Surrogate-model predictions

ML-estimated HSE06 hybrid DFT predicts that a complex of an Al-on-Si substitution and a Be-on-Si substitution (AlSi–BeSi) in 3C-SiC [F-43m] (remark: shallow levels aren't counted) has a transition level below conduction band (-2/-3) of 0.37 eV. ML-predicted HSE06 hybrid DFT predicts that a complex of N at an interstitial site and Na at an interstitial site (N_i–Na_i) in monoclinic HfO2 (remark: shallow levels aren't counted) has a transition level below conduction band (+4/+3) of 4.77 eV. estimated HSE06 hybrid DFT predicts that Na on Ga's site next to P on N's site in wurtzite GaN [P63mc] has a binding energy (positive if they attract) (Na_Ga(0) + P_N(0) → Na_Ga–P_N(0)) of 1.15 eV. ML-estimated HSE06 hybrid DFT gives F on O's site next to interstitial Li in α-Al2O3 [R-3c] (remark: shallow levels aren't counted) a transition level above valence band (0/-2) of 7.77 eV. ML-HSE06 hybrid DFT gives As on Si's site next to Zn on Si's site in alpha-quartz SiO2 [P3221] a binding energy (positive if they attract) (between neutral defects) of 4.25 eV. ML-r2SCAN meta-GGA gives Ca migration by the interstitial mechanism in ZrO2 [P42/nmc] (tetragonal, charge +2) a migration barrier of 1.68 eV. ML-estimated HSE06 hybrid DFT gives O on C's site next to interstitial F in C [Fd-3m] a binding energy (positive if they attract) (O_C(0) + F_i(-1) → O_C–F_i(-1)) of 2.18 eV.